README: all listed values are machine-learned estimates of what the stated method would give and should not be cited as calculations or measurements. Some random noise has been added.

Property: relaxed separation work (lower of the values for leaving the impurity on the film or on the substrate); system: the interface between Al(111) and HfSi2(101) containing C at an areal density of 11.4 nm^-2 (remark: this method has passed no lab check, and failed one on pairs that react); ML-estimated r2SCAN+rVV10 value: about 1.9 J/m2.
The relaxed separation energy per unit area that ML-estimated r2SCAN+rVV10 assigns to Pd(001)/CaO(001) with B at an areal density of 10.5 nm^-2 between film and substrate (remark: this method failed a lab check: a work of adhesion's change between two substrates) is 2.1 J/m2.
Result for Nb(110) on Pb-terminated PbTiO3(100) with 4.6 atoms of O per square nanometre trapped beneath the film (remark: not checked against measurements), ML-estimated r²SCAN level, relaxed film-substrate work of separation: 0.55 J/m2.
Here the relaxed work of separation (cost per unit area of detaching the film, with the impurity on the more favourable face) for Pt(111) on baddeleyite-structured HfO2(001) with S impurities at 1.3e15 cm⁻² where the two meet (remark: not checked against measurements) is given by ML-estimated r²SCAN as about 0.5 J/m2.
When an interface holding 14.1 atoms of O per square nanometre between Sn(100) and LiF(001) (remark: not checked against measurements) is treated with ML-estimated r²SCAN, the interfacial work of separation (both surfaces relaxed, impurity retained by the one that binds it more strongly) is 0.1 J/m2.
Entry for the Ru(0001)/MgO(001) stack with an amount of S equivalent to 3/4 ML between the layers (remark: this method failed a lab check: a work of adhesion's change between two substrates): ML-estimated r2SCAN+rVV10 work of separation (relaxed separated slabs minus the joined interface, per unit area, with the impurity on its preferred side) = 0.6 J/m2.
In ML-estimated r2SCAN+rVV10, the impurity-modified work of separation associated with Ni(001) on N-terminated ε-TaN-structured TaN(11-21) with O impurities at 5.7e14 cm⁻² trapped beneath the film (remark: this method has passed no lab check, and failed one on pairs that react) is 2.1 J/m2.
Going by ML-estimated r²SCAN, the work of separation (relaxed separated slabs minus the joined interface, per unit area, with the impurity on its preferred side) for Au(111) deposited over 0.93 ML of Cl on Nb2O5(111) (remark: not checked against measurements) should be 0.0 J/m2.
Turning to a film of Rh(111) on Sr-terminated SrHfO3(101) with Cr at 0.19 monolayer coverage at the interface (remark: this method failed a lab check: a work of adhesion's change between two substrates), the ML-estimated r2SCAN+rVV10 relaxed separation energy per unit area amounts to 2.09 J/m2.
The relaxed work of separation (impurity left on the energetically preferred surface) that ML-estimated r2SCAN+rVV10 assigns to the Ag(111)/CoSi2(111) interface after the addition of 9.4e14 atoms/cm² of F (remark: this method has passed no lab check, and failed one on pairs that react) is 0.6 J/m2.
What does ML-estimated r²SCAN give for the relaxed separation work of NaCl(001) coated with Sb(0001), with Cl impurities at 1.1e15 cm⁻² at the boundary (remark: not checked against measurements)? 0.03 J/m2.
If ML-estimated r2SCAN+rVV10 is used for Ag(111) in contact with Ti5Si3(10-10) across an interface containing a sheet density of 1.1e15 Cl atoms per cm² (remark: this method has passed no lab check, and failed one on pairs that react), the resulting relaxed work of separation (impurity left on the energetically preferred surface) is 0.8 J/m2.
